At the ML-r2SCAN meta-GGA level, a (112)-oriented monoclinic MgSiO3 surface (P2_1/c, No. 14) shows an offset of occupied surface levels above the VB edge of 0.59 eV.
At the ML-r2SCAN meta-GGA level, GdB3O6 (R3) shows a Debye temperature of 679 K.
According to ML-r2SCAN meta-GGA, hexagonal La-Y-Rh compound La2YRh9 (P6_3/mcm, No. 193) has a reflectance at a wavelength of 650 nm of 66.1 %.
According to ML-r2SCAN meta-GGA, orthorhombic Y-Sc compound Y13Sc3 (Amm2, No. 38) has an electrical resistivity times electron mean free path (ρ·λ) for transport along the best axis of 23.0 ×10⁻¹⁶ Ω m².